Surrogate-model predictions

| compound | symmetry | system | theory | complex binding energy for neutral pair from neutral constituents (isolated defects minus complex) [eV] |
|---|---|---|---|---|
| h-BN | P6_3/mmc, #194 | hafnium replacing boron paired with scandium replacing boron | ML-estimated HSE06 | 0.92 |